Surrogate-model predictions for known or invented materials (not first-principles results)

When CuHfSnO₅ (Cmc2₁) is calculated with ML-r2SCAN+rVV10, the predicted V(dE_g/dV) is 0.23 eV.